Neural-network predictions for materials that may not exist

Within ML-r²SCAN, the (1 1 2) facet of tetragonal Li2Ge3B12 (P4_2/mmc) is found to have a surface energy of 1.5 J m⁻².
The (1 0 0) facet of tetragonal Ba2Sr3Sn5As10 (I4_1/a) (from the bulk band edges) was studied in ML-HSE, where its ionisation energy equals 4.1 eV.
orthorhombic AgOPS2 (Cmc2_1) was studied in ML-r²SCAN, where its CBM effective mass equals 0.6 m_0.
orthorhombic C2H7IN6 (Pna2_1) was studied in ML-r²SCAN+rVV10, where its CBM effective mass equals 6 m_0.
Within ML-r²SCAN with HSE06 band edges, a CuAl contact to AlGaAs2(110) (remark: this method failed a lab check) is found to have an n-type SBH of 0.9 eV.
Within ML-r²SCAN+rVV10 with HSE06 band edges, Fm-3m BaSe(100) on I4/mmm Sr2TiO4(001) is found to have a band offset VBM(BaSe) − VBM(Sr2TiO4) of 0.9 eV.
Within ML-r²SCAN+U, orthorhombic In2MoO5 (Immm) is found to have a G-modulus of 76 GPa.
Within ML-r²SCAN+rVV10, orthorhombic Zr2TaNb6W3 (Immm) is found to have an estimated Eg of 0.0 eV.
Within ML-HSE06 with spin–orbit coupling, the In0.25Al0.375Ga0.375As/Al0.625Ga0.375As0.5625Sb0.4375 interface grown on InP(001) (remark: this method failed a lab check) is found to have a band offset VBM(In0.25Al0.375Ga0.375As) − VBM(Al0.625Ga0.375As0.5625Sb0.4375) of -0.2 eV.
Within ML-r²SCAN+rVV10, P21/c As2Se3(010) on Fm-3m Cu(100) (remark: this method failed a lab check) is found to have a work per unit area to separate the interface into two free surfaces of 1.3 J m⁻².
Within ML-r²SCAN+rVV10 with HSE06 band edges, the Sr3P2O8(0001)/Ag2BaSnSe4(010) heterojunction is found to have a band offset VBM(Sr3P2O8) − VBM(Ag2BaSnSe4) of -1.0 eV.
Within ML-HSE, trigonal YHfNpO6 (P-31c) is found to have an estimated Eg of 3.0 eV.
single-layer h-BN/TiS2 was studied in ML-r²SCAN+rVV10, where its unrelaxed interfacial cleavage energy equals 0.3 J m⁻².
Hydrogen in an interstitial position in tetragonal Li2SN2 (I4/mmm) was studied in ML-r²SCAN with HSE06 band edges (remark: further charges may be stable), where its trap level Et − Ev (1+/0) equals 1.7 eV.
Within ML-r²SCAN with HSE06's shift, Ge–Sb–Te–Se glass (15 at.% Ge, 2 at.% Sb, 75 at.% Te and 8 at.% Se) (remark: a learned potential made the glass; this method failed a lab check) is found to have an estimated Tauc gap of 0.6 eV.
Si-Zr-O-N glass (cation ratio Si:Zr = 90:10, N/(N+O) = 0.19) was studied in ML-r²SCAN+rVV10 (remark: a learned potential made the glass), where its formation energy equals -2.6 eV per atom.